Dy$_2$VO$_5$ in P2$_1$/c by ML-r2SCAN+U => compression modulus 126 GPa
ordered CaCu$_2$Te$_{1.8}$Se$_{1.2}$ in P$\bar{4}$m2 by ML-r2SCAN+rVV10 => compression modulus 52 GPa
ReC in I4$_1$md by ML-r2SCAN => compression modulus 367 GPa
CaLuGe2 in Amm2 by ML-r2SCAN => compression modulus 68 GPa
Ag$_2$CdSnSeS$_3$ in Pc by ML-r2SCAN => compression modulus 53 GPa
TiCr$_2$NiBi$_{12}$O$_{27}$ in P2$_1$ by ML-r2SCAN => compression modulus 50.1 GPa
Rh2NiSb in P4/mmm by ML-r2SCAN => compression modulus 209 GPa
rhombohedral YBaTe2 in R-3m by ML-r2SCAN+rVV10 => compression modulus 48.1 GPa
BaZn$_2$Ga$_2$Ni$_2$P in P$\bar{6}$2m by ML-r2SCAN => compression modulus 80 GPa
Li$_5$W$_4$SbO$_{16}$ in P$\bar{1}$ by ML-r2SCAN => compression modulus 64 GPa
La$_4$Ac$_2$NiW$_2$O$_{13}$Cl$_5$ in P$\bar{1}$ by ML-r2SCAN+rVV10 => compression modulus 101 GPa
BaMgRu2 in P42/mnm by ML-r2SCAN => compression modulus 51.2 GPa
C$_{15}$H$_{16}$O$_2$S in P$\bar{1}$ by ML-r2SCAN+rVV10 => compression modulus 11.6 GPa
Y2Hf3Ga5Fe22Ni6 in P63mc by ML-r2SCAN => compression modulus 145 GPa
ordered AcSb$_{0.75}$P$_{0.25}$ in Pm$\bar{3}$m by ML-r2SCAN+rVV10 => compression modulus 56 GPa
AlNiGa3 in Cmmm by ML-r2SCAN => compression modulus 99 GPa
NiMnI$_4$ in R$\bar{3}$m by ML-r2SCAN+U => compression modulus 15.3 GPa
Sc$_2$Hf$_2$Nb$_7$C$_9$ in P$\bar{1}$ by ML-r2SCAN => compression modulus 223 GPa
Zn$_3$O$_4$ in I$\bar{4}$m2 by ML-r2SCAN+rVV10 => compression modulus 131 GPa
Ca30BaMnO32 in P4/mmm by ML-r2SCAN+U => compression modulus 116 GPa
Pb$_2$Y$_4$N$_3$ in P$\bar{3}$m1 by ML-r2SCAN => compression modulus 86 GPa
Sc$_2$SnTe in P6$_3$/mmc by ML-r2SCAN+rVV10 => compression modulus 66 GPa
BP$_4$Se$_3$ in P6$_3$/mmc by ML-PBEsol => compression modulus 19.7 GPa
AgRuO$_4$ in P$\bar{1}$ by ML-r2SCAN => compression modulus 60 GPa